Rh2Sb on c-BN(110) | ML-r²SCAN with HSE06 band edges (remark: this method failed a lab check) | barrier height Φ$_{Bn}$: 3.0 eV